formula  theory  remark  effective workfunction Φ_eff [eV]
Ru3Mg on amorphous Al2O3  ML-r2SCAN  a learned potential made the glass; this method failed a lab check  3.6
a-Al2O3/TaY interface  ML-r2SCAN  a learned potential made the glass; this method failed a lab check  3.4
crystalline Au3MnN4 on amorphous HfO2  ML-r2SCAN  a learned potential made the glass; this method failed a lab check  4.5
Ba3Zr on amorphous Al2O3  ML-r2SCAN  a learned potential made the glass; this method failed a lab check  3.3
a-SiO2/CaIr interface  ML-r2SCAN  a learned potential made the glass; this method failed a lab check  3.0
a-HfO2/Ru3Pt interface  ML-r2SCAN  a learned potential made the glass; this method failed a lab check  4.6
a-HfO2/AgTa interface, with 7 interfacial O atoms per nm²  ML-r2SCAN  a learned potential made the glass; this method failed a lab check  4.6
crystalline MoTaN2 on amorphous ZrO2  ML-r2SCAN  a learned potential made the glass; this method failed a lab check  3.8
crystalline PdC on amorphous Al2O3  ML-r2SCAN  a learned potential made the glass; this method failed a lab check  4.5
V3Sb on amorphous Al2O3  ML-r2SCAN  a learned potential made the glass; this method failed a lab check  4.2
a-Al2O3/largely disordered PdY interface  ML-r2SCAN  a learned potential made the glass; this method failed a lab check  3.4
Pd3Pt on amorphous HfSiO4  ML-r2SCAN  a learned potential made the glass; this method failed a lab check  5.2
a-Al2O3/AlSr interface  ML-r2SCAN  a learned potential made the glass; this method failed a lab check  3.3
a-HfO2/largely disordered AlZn interface  ML-r2SCAN  a learned potential made the glass; this method failed a lab check  3.5
Zn3Ru on amorphous SiO2  ML-r2SCAN  a learned potential made the glass; this method failed a lab check  3.8
a-HfO2/Ti3Ag interface  ML-r2SCAN  a learned potential made the glass; this method failed a lab check  3.6
a-ZrO2/IrNb interface, with 2 interfacial O atoms per nm²  ML-r2SCAN  a learned potential made the glass; this method failed a lab check  4.2
a-HfSiO4/Pt3Si interface  ML-r2SCAN  a learned potential made the glass; this method failed a lab check  5.2
a-Al2O3/Re3Hf interface  ML-r2SCAN  a learned potential made the glass; this method failed a lab check  3.9
a-Al2O3/crystalline AgPt interface  ML-r2SCAN  a learned potential made the glass; this method failed a lab check  5.0
a-ZrO2/Zn3Pt interface  ML-r2SCAN  a learned potential made the glass; this method failed a lab check  3.9
a-HfSiO4/BaPt interface  ML-r2SCAN  a learned potential made the glass; this method failed a lab check  3.7
WFe on amorphous HfO2  ML-r2SCAN  a learned potential made the glass; this method failed a lab check  4.0
a-HfO2/crystalline GaAlN2 interface  ML-r2SCAN  a learned potential made the glass; this method failed a lab check  4.0
Hf3In on amorphous Al2O3  ML-r2SCAN  a learned potential made the glass; this method failed a lab check  3.7
a-SiO2/crystalline MoN interface  ML-r2SCAN  a learned potential made the glass; this method failed a lab check  4.0
a-Al2O3/WAl interface  ML-r2SCAN  a learned potential made the glass; this method failed a lab check  3.8
a-HfSiO4/Ca3Mn interface  ML-r2SCAN  a learned potential made the glass; this method failed a lab check  3.7
a-SiO2/MoSc interface  ML-r2SCAN  a learned potential made the glass; this method failed a lab check  3.3
a-HfSiO4/TaLu interface  ML-r2SCAN  a learned potential made the glass; this method failed a lab check  3.7
crystalline TaAlN2 on amorphous Al2O3  ML-r2SCAN  a learned potential made the glass; this method failed a lab check  4.0
crystalline TaCdN2 on amorphous HfO2 with 4.5 O/nm² between them  ML-r2SCAN  a learned potential made the glass; this method failed a lab check  4.6